Formula  Space group  Theory  Result
lead orthosilicate  R-3  ML-r²SCAN  mean linear thermal expansion at 300 K 9.7 ppm/K
Nb4Na11O16  C2/m  ML-r²SCAN  predicted band gap 0.04 eV